Neural-network predictions for materials that may not exist (not first-principles results):

| Crystal | Method | Remark | n-type barrier height [eV] |
|---|---|---|---|
| Pm-3m iron rhodium (110) on top of P4/nmm BaZrN2 (001) | ML-r²SCAN+rVV10 with HSE06 band edges | this method failed a lab check | 0.80 |